Estimates, from a fitted model

# ML-estimated Vickers hardness [gigapascals]; ML-estimated polycrystalline shear modulus [GPa]; ML-estimated thermal conductivity λ [W/(m K)]; ML-estimated bulk modulus K [GPa]; ML-estimated characteristic Debye temperature [K]
Ca0.02Lu0.98Cl: 2.3 21.0 2.67 41.4 198
Cu0.048Ag0.002As1.9Te2.9: 1.4 18.3 1.04 32.0 178
As3Se4: 0.43 12.2 1.30 16.1 174
Ce7S3: 1.9 29.3 2.97 47.7 209
BaNdCuS3: 2.7 30.6 1.15 56 269
Y13Fe3O24: 9 66 4.62 155 492
Mg2Mn2Ga: 3.7 39.4 9.3 63 371
Y2CO: 12 89 6.4 142 515
Tl4CdSe3: 0.66 11.8 0.424 24.9 120
Ti0.25Si0.75O2: 10 46.5 4.85 65 572
HfTiTa: 3.1 32.8 15.9 117 174
Cu8SnS6: 1.8 26.0 0.96 72 269
Rb0.7Cs0.3I: 0.13 5.6 0.97 11.3 112
B5Te4: 6.4 39.0 18.4 46.6 299
Lu5Si2.7Ge0.3: 6.8 60 3.96 85 290
RbSe: 0.65 7.4 0.84 16.3 150
IB2: 6.3 27.7 18.6 37.7 281
Hg5Co: 0.8 12.9 14.2 49.7 106
ErMg2Sn2: 2.4 28.2 16.6 51 255
Ba3LaPN2: 2.9 20.6 0.97 40.1 201
hexagonal Sc2SeSb [P6_3/mmc, No. 194]: 4.5 45.1 14.4 74 310
NaCuSiHgSe4: 1.6 15.3 0.59 45.8 191
Ti0.2Pt0.8C: 10 67 18.3 194 303
HfCrSi: 10 99 11.7 153 409
Na3Sn2Si2F15: 1.9 13.6 1.01 24.2 265
Ca6Cu3Bi5: 1.9 26.0 1.37 43.7 208
V0.9854Co0.0146: 1.8 43.1 37.4 161 390
AsPd: 3.3 33.9 19.2 120 240
CsNd2AgSe4: 1.9 21.9 0.94 42.5 193
BaDyCuSe3: 2.2 26.9 1.15 49.9 221
HfNbTiWO: 9 96 16.1 204 336
Ca3SeO2: 3.9 53 7.7 82 451